Ge2N3Ti8 (001) surface (space group C2/m, monoclinic) by ML-r2SCAN -> surface energy γ 2.03 J m-2
Na(110)/MoB2(01−12) (rhombohedral MoB2 structure) stack by ML-r2SCAN+rVV10 (remark: this method failed a lab check) -> W_sep 1.61 J m-2
CsCuSe3Zr (space group Cmcm, orthorhombic) by ML-r2SCAN+rVV10 (remark: without LO-TO splitting) -> ω_max(Γ) 233 cm-1
Cu3V (space group Pm-3m, cubic) by ML-r2SCAN -> average linear thermal expansion coefficient at 300 K 13.0 ×10⁻⁶ K⁻¹
CdKNaTe2 (space group Cmc2_1, orthorhombic), absolute temperature 300 K by ML-r2SCAN+rVV10 -> isotopically pure lattice thermal conductivity 0.80 W/m-K
amorphous Hf58Zr22Nb20 oxide by ML-r2SCAN with HSE06's shift (remark: a learned potential made the glass; this method failed a lab check) -> estimated optical band gap (Tauc) 4.42 eV
NbPtSi/InGaP2(001) contact by ML-r2SCAN with HSE06 band edges (remark: this method failed a lab check) -> Φ_Bn 0.87 eV
InP(110) on SnO2(110) by ML-r2SCAN+rVV10 (remark: this method failed a lab check) -> W_sep 1.16 J m-2
BaGeRh (space group P2_1/c, monoclinic) by ML-r2SCAN -> estimated E_gap 0.00 eV
RhAsSe (space group P213), (100) surface by ML-r2SCAN+rVV10 -> ionization potential (IP) 5.17 eV
C13H14Cl2CoN2 (space group P2_1/m, monoclinic) by ML-r2SCAN+rVV10 -> estimated E_gap 1.84 eV
Li2O13Si5V2 (111) surface (space group Amm2, orthorhombic) by ML-r2SCAN -> surface energy γ 1.10 J m-2
Ba2Cu2NbO8Y (space group I4/mcm, tetragonal) by ML-r2SCAN -> CBM effective mass 0.97 mₑ
CaSe3Si (space group P2_1/c, monoclinic) by ML-r2SCAN -> ε_∞ 5.62
Mg4STe3 (space group Pmn2_1, orthorhombic), neutral Mg vacancy (V_Mg), Mg-rich by ML-r2SCAN+rVV10 -> formation enthalpy 4.58 eV
tungsten trioxide (010) surface (space group Pnma, orthorhombic) by ML-r2SCAN+U -> ionization potential (IP) 8.52 eV
Cd(10-10) contact to 1L-GaTe by ML-r2SCAN+rVV10 -> ideal work of separation (unrelaxed) 0.32 J m-2
BL PdTeSe by ML-r2SCAN+rVV10 (remark: this method failed a lab check) -> work of separation W_sep 0.597 J m-2
KNdTe2 (01-18) surface (space group R-3m, rhombohedral) by ML-r2SCAN+rVV10 (remark: 4f levels left out) -> ionization potential (IP) 4.80 eV
MgMnIn4S8 (space group R3m) by ML-r2SCAN -> CBM effective mass 0.186 mₑ
Bi3In4S10 (space group P-1, triclinic) by ML-HSE06 -> estimated E_gap 1.62 eV
Ir5NbW4 (space group P4/mmm, tetragonal) by ML-r2SCAN -> unscreened plasma frequency 7.09 eV
C10H15Ge5Cu2FeI2 (space group P-1) by ML-r2SCAN+rVV10 -> CBM effective mass 7.5 mₑ
Al10MnRh4Zn (space group P4/m, tetragonal) by ML-r2SCAN -> compression modulus 141 GPa